Surrogate-model predictions

Task: estimate the estimated HSE06 result for Na on W's site next to interstitial C in bulk 2H-WS2.
Answer: defect-pair binding energy for Na_W(-2) + C_i(+1) → Na_W–C_i(-1) 3.13 eV

Q: What does surrogate HSE06 give for Hf migration by the interstitial mechanism in Y2O3 in Ia-3 (bixbyite, charge +4)?
A: The diffusion barrier is 2.14 eV.

Q: What does surrogate HSE06 give for substitutional Cd on the W site paired with S substituting for Se at nearest-neighbour distance in 2H-WSe2?
A: The energy released by the reaction Cd_W(-2) + S_Se(0) → Cd_W–S_Se(-2) is 0.18 eV.

Task: estimate the ML-HSE06 result for substitutional Lu on the Hf site and one Se atom in place of a host O atom on neighbouring sites in m-HfO2 (remark: shallow levels aren't counted).
Answer: ε(+3/+1) referenced to the valence band edge 1.41 eV

Task: estimate the surrogate HSE06 result for K on Ga's site next to Re on Ga's site in wurtzite GaN.
Answer: binding energy in the neutral charge state 3.85 eV

Q: What does ML-predicted HSE06 give for a Fe_i interstitial next to an extra, interstitial Mn atom in wurtzite AlN?
A: The E_B (neutral) is 0.63 eV.

Q: What does surrogate HSE06 give for the nearest-neighbour configuration of Li substituting for Si and substitutional Ga on the N site in orthorhombic Si2N2O (remark: shallow levels aren't counted)?
A: The E_C − ε(-2/-3) is 1.64 eV.

Task: estimate the surrogate HSE06 result for a complex of one Au atom in place of a host Si atom and substitutional Pd on the Si site at nearest-neighbour separation in diamond cubic Si in Fd-3m.
Answer: charge-conserving binding energy for Au_Si(-1) + Pd_Si(-1) → Au_Si–Pd_Si(-2) 1.37 eV

Task: estimate the estimated r2SCAN result for Cd(Rh) diffusing via V(Rh) in fcc Rh.
Answer: energy barrier for diffusion (excluding formation) 1.93 eV

Q: What does surrogate HSE06 give for Sr on Zr's site next to interstitial C in monoclinic ZrO2?
A: The complex binding energy, Sr_Zr(-2) + C_i(-1) → Sr_Zr–C_i(-3) is 0.03 eV.

Q: What does estimated HSE06 give for a complex of a Sr_Ga substitution and substitutional Sr on the Ga sublattice in CuAu-type InGaAs2 (an ordered alloy) (remark: shallow levels aren't counted)?
A: The ε(0/-1) referenced to the valence band edge is 0.18 eV.

Task: estimate the ML-estimated HSE06 result for a complex of Si in place of one O atom and a F_i interstitial in bixbyite In2O3.
Answer: binding energy of the complex formed via Si_O(+4) + F_i(-1) → Si_O–F_i(+3) 1.9 eV

Task: estimate the estimated r2SCAN meta-GGA result for vacancy-assisted diffusion of substitutional vanadium on C sites in TiC (titanium carbide) in Fm-3m, no. 225 (rock-salt).
Answer: migration barrier 4.51 eV

Task: estimate the ML-predicted HSE06 result for N_i in the -3 charge state in Ga2O3 (β-phase).
Answer: diffusion barrier 1.42 eV

Task: estimate the ML-predicted HSE06 result for N on As's site next to a vacancy of Al in zinc-blende AlAs.
Answer: reaction energy gain for N_As(0) + v_Al(-3) → N_As–v_Al(-3) 0.44 eV

Q: What does ML-HSE06 give for a complex of Y on the La site and a Ni atom at an interstitial site in hexagonal La2O3?
A: The fixed-charge binding energy (q = -1) is 0.3 eV.

Task: estimate the surrogate HSE06 result for Fe at a Zr site next to a Cr atom at an interstitial site in HfZrO4 in Pc (an ordered alloy) (remark: shallow levels aren't counted).
Answer: +1/0 level relative to the VBM 2.79 eV

Task: estimate the estimated HSE06 hybrid DFT result for an interstitial Na atom neighboring an interstitial vanadium atom in c-boron nitride.
Answer: binding energy (Na(i)[+] + vanadium(i)[0] -> (Na(i)–vanadium(i))[+], > 0 is attractive) 0.95 eV

Task: estimate the surrogate HSE06 result for the first-neighbour pair formed by Mg occupying one Ga site and a single K atom replacing Ga in zinc-blende GaP in F-43m.
Answer: fixed-charge binding energy for K_Ga(0) + Mg_Ga(-1) + h⁺ → K_Ga–Mg_Ga(0) 0.55 eV

Task: estimate the ML-HSE06 result for substitutional bismuth on the carbon sublattice paired with a sodium interstitial in diamond.
Answer: binding energy for all-neutral constituents 3.41 eV

Task: estimate the ML-estimated HSE06 result for C on As's site next to Ti on B's site in zinc-blende BAs.
Answer: defect-pair binding energy for C_As(-1) + Ti_B(+1) → C_As–Ti_B(0) 1.19 eV

Q: What does ML-HSE06 give for N on O's site next to Te on O's site in rutile (TiO2) (remark: shallow levels aren't counted)?
A: The transition level above valence band (+1/-1) is 1.79 eV.

Task: estimate the estimated HSE06 result for In on Al's site next to Mg on La's site in rhombohedral LaAlO3 (remark: shallow levels aren't counted).
Answer: transition level above valence band (0/-1) 0.53 eV

Task: estimate the ML-predicted HSE06 result for the Re_Al-Zr_Al pair in alpha-Al2O3 in R-3c.
Answer: complex binding energy for total charge -3 1.33 eV

Task: estimate the ML-HSE06 result for the Al_Si-Mo_Si complex in 3C-SiC.
Answer: energy lowering upon pairing, Al_Si(-1) + Mo_Si(+2) → Al_Si–Mo_Si(+1) 0.97 eV

Q: What does estimated HSE06 give for Zr interstitial in the +2 charge state in CdTe (zinc-blende)?
A: The hopping barrier for long-range diffusion is 1.24 eV.

Task: estimate the ML-r2SCAN result for the F_O-V_O pair in the +3 charge state in α-quartz SiO2.
Answer: hopping barrier for long-range diffusion 3.4 eV

Task: estimate the surrogate HSE06 result for C substituting for O next to interstitial Cu in rutile SnO2 (remark: shallow levels aren't counted).
Answer: location of ε(+5/+3) above the valence band edge 1 eV

Q: What does ML-predicted HSE06 give for the Ag_Ge-C_O pair in rutile GeO2 in P42/mnm?
A: The binding energy (positive if they attract) (Fermi level at the conduction band's bottom) is -1.64 eV.

Q: What does surrogate HSE06 give for one In atom in place of a host Si atom in the first coordination shell of the H_i defect in zircon (ZrSiO4) (remark: shallow levels aren't counted)?
A: The thermodynamic +1/0 level above the valence band is 0.35 eV.

Q: What does estimated HSE06 give for Pd migration by the interstitial mechanism in SnO in P4/nmm (tetragonal, charge +1)?
A: The long-range migration barrier is 0.59 eV.

Q: What does surrogate HSE06 give for the Al_Zn-Sb_Ga pair in InGaZnO4 in P2/m (an ordered alloy)?
A: The binding energy for E_F pinned at mid-gap is -0.62 eV.